{"formula": "tetragonal CdBi2(111) slab", "sg": "#139", "xc": "ML-r²SCAN+rVV10", "work function [eV]": 4.11}
{"formula": "glassy Ge14Se11Si13Te62", "xc": "ML-r²SCAN with HSE06's shift", "remark": "a learned potential made the glass; this method failed a lab check", "estimated Tauc gap [eV]": 0.76}
{"formula": "amorphous Ge22In7Te71", "xc": "ML-r²SCAN with HSE06's shift", "remark": "a learned potential made the glass; this method failed a lab check", "estimated Tauc gap [eV]": 0.59}
{"formula": "cubic Sb3VS4", "sg": "#215", "case": "missing Sb atom (Va_{Sb})", "xc": "an ML model of the study of a defect (r²SCAN, against HSE06's band edges)", "remark": "further charges may be stable", "defect's formation energy in mid-gap, under the growth that favours it [eV]": 0.58}
{"formula": "cubic PrHg (100)/tetragonal SnO2 (100) interface", "xc": "ML-r²SCAN+rVV10", "remark": "this method failed a lab check", "work of separation [J/m²]": 4.04}
{"formula": "TiO2 (101) [I4_1/amd]/hexagonal MoTe2 (0001) interface", "xc": "ML-r²SCAN+rVV10", "remark": "this method failed a lab check", "work of separation [J/m²]": 0.32}
{"formula": "melt-quenched amorphous B13Fe83Si4", "xc": "ML-r2SCAN meta-GGA", "remark": "a learned potential made the glass; the modulus is about 15% above a fully relaxed glass's", "Young's modulus [GPa]": 161}
{"formula": "Y3Al4B4C3", "sg": "P4/mmm", "xc": "ML-r2SCAN meta-GGA", "phonon-limited resistivity at 300 K [μΩ cm]": 24.0}
{"formula": "rhombohedral Na2PuCl6", "sg": "#148", "xc": "ML-r²SCAN+rVV10", "energy of formation [eV/atom]": -2.13}
{"formula": "orthorhombic La2ScNiIr3", "sg": "#47", "xc": "ML-r2SCAN meta-GGA", "bulk modulus [GPa]": 131}
{"formula": "tetragonal AgMg2InS4", "sg": "#121", "case": "neutral missing Ag atom (v_{Ag}), Ag-rich chemical potentials", "xc": "ML-r2SCAN meta-GGA", "defect formation energy [eV]": 1.69}
{"formula": "amorphous As67Si25Ge8 oxide", "xc": "ML-r²SCAN+rVV10", "remark": "a learned potential made the glass", "formation energy [eV/atom]": -1.89}